Machine-learning estimates (not simulated directly)

Q: What does ML-HSE06 give for ScFrS2 (space group P3121, No. 152)?
A: The predicted VBM–CBM gap is 3.6 eV.

Q: What does ML-HSE06 give for C18H24Br4Mg2S8 (space group P-1, No. 2)?
A: The predicted VBM–CBM gap is 4.0 eV.

Task: estimate the ML-HSE06 result for Sn2CaLi4Ge4Cl18 (space group C2/c, No. 15).
Answer: predicted VBM–CBM gap 4.0 eV

Task: estimate the ML-HSE06+D3 result for AuNaCl4 (space group Cmc21, No. 36).
Answer: predicted VBM–CBM gap 2.8 eV

Task: estimate the ML-HSE06 result for CsHIF7 (space group P-1, No. 2).
Answer: predicted VBM–CBM gap 6.5 eV

Q: What does ML-HSE06 give for Ga4InAs5 (space group P21, No. 4)?
A: The predicted VBM–CBM gap is 1.2 eV.

Task: estimate the ML-HSE06 result for UFr2Br2Cl4 (space group C2/m, No. 12).
Answer: predicted VBM–CBM gap 3.3 eV

Q: What does ML-HSE06 give for InWN3 (space group Pna21)?
A: The predicted VBM–CBM gap is 2.1 eV.

Q: What does ML-HSE06 give for Al3Y2La3O12 (space group Ia-3d, No. 230)?
A: The predicted VBM–CBM gap is 5.4 eV.

Q: What does ML-DD-r²SCANH with spin-orbit coupling give for Hf3Zr3Sb6Pd4Rh2 (space group Pm, No. 6)?
A: The predicted VBM–CBM gap is 0.5 eV.

Task: estimate the ML-HSE06 result for Cd(HSO4)2 (space group P21/c).
Answer: predicted VBM–CBM gap 6.4 eV

Task: estimate the ML-HSE06 result for Na3Ca2AuO6 (space group C2/m).
Answer: predicted VBM–CBM gap 3.4 eV